Estimated by a model fitted to DFT

Pm-3m LuMg(111) on Pnma SnSe(100)
functional: ML-estimated r²SCAN+rVV10
remark: this method failed a lab check: work of separation
interface separation energy: 2.22 J/m2

film of Pd(001) on GaPO4(01−12) (berlinite structure)
functional: ML-estimated r²SCAN+rVV10
remark: this method failed a lab check: a work of adhesion's change between two substrates
work of interfacial separation per unit area: 0.98 J/m2

cubic CdS(100) with a NiAs-type RhTe(10-10) overlayer
functional: ML-estimated r²SCAN+rVV10
remark: this method failed a lab check: work of separation
interface separation energy: 0.97 J/m2

F-43m SiC(100) on I-42d CuPN2(101)
functional: ML-estimated r²SCAN+rVV10
interface separation energy: 3.46 J/m2

Fm-3m ScSb(100) on C2/m AlNbO4(001)
functional: ML-estimated r²SCAN+rVV10
remark: this method failed a lab check: work of separation
interface separation energy: 0.52 J/m2

orthorhombic BaPbO3(100) with a hexagonal NbN(10-12) overlayer
functional: ML-estimated r²SCAN+rVV10
remark: this method failed a lab check: work of separation
interface separation energy: 5.33 J/m2

tetragonal TiSb2(101) with a cubic NdSe(100) overlayer
functional: ML-estimated r²SCAN+rVV10
interface separation energy: 1.34 J/m2

C2/m TaSb2(001) on I41/amd TbPO4(110)
functional: ML-estimated r²SCAN+rVV10
remark: this method failed a lab check: work of separation
interface separation energy: 1.25 J/m2